{"compound": "Be5N2Se2", "space_group": "Cm", "method": "ML-r²SCAN", "mean atomic volume [Å³ per atom]": 11.0}
{"compound": "AgFeS8Se2", "space_group": "C2/m", "system": "at 300 kelvin", "method": "ML-r2SCAN+U", "lattice contribution to the thermal conductivity [W/m-K]": 0.91}